Machine-learning estimates, not calculations

Ag₂F(101̄0) on FeSi(110) / ML-r2SCAN+rVV10 (remark: this method failed a lab check: work of separation) / work of interfacial separation 2.09 J/m²
Bi₂Ir₂O₇(100) on polar orthorhombic ZrO₂(110) / ML-r2SCAN+rVV10 (remark: this method failed a lab check: work of separation) / work of interfacial separation 1.3 J/m²
Mo₂N(001) on LiI(100) / ML-r2SCAN+rVV10 (remark: this method failed a lab check: work of separation) / work of interfacial separation 0.69 J/m²
Ti₅Si₄(001) on Ca₃BiN(110) / ML-r2SCAN+rVV10 (remark: this method failed a lab check: work of separation) / work of interfacial separation 1.99 J/m²
Ba₃Nb₂O₈(011̄2) on Cu₂CdSiS₄(010) / ML-r2SCAN+rVV10 / work of interfacial separation 0.63 J/m²
R-3m Ti5Al2C3(0001) on Fm-3m Co2MnAl(111) / ML-r2SCAN+rVV10 / work of interfacial separation 4.85 J/m²
ScPt₃(100) on ZrTe₃(001) / ML-r2SCAN+rVV10 / work of interfacial separation 1.91 J/m²
BaPd(010) on PtIn₂(110) / ML-r2SCAN+rVV10 / work of interfacial separation 1.41 J/m²
Fm-3m GeTe(110) on Pbcn CaB2O4(001) / ML-r2SCAN+rVV10 / work of interfacial separation 0.35 J/m²
Ni₃Sn₄(001) on PmPo(100) / ML-r2SCAN+rVV10 / work of interfacial separation 1.39 J/m²
Ibam V6Si5(010) on Pm-3m ScPt3(100) / ML-r2SCAN+rVV10 / work of interfacial separation 4.58 J/m²
NiAl(110) on GaN(11−20) (wurtzite structure) / ML-r2SCAN+rVV10 (remark: this method failed its lab check) / work of separation (WoS) 1.63 J/m²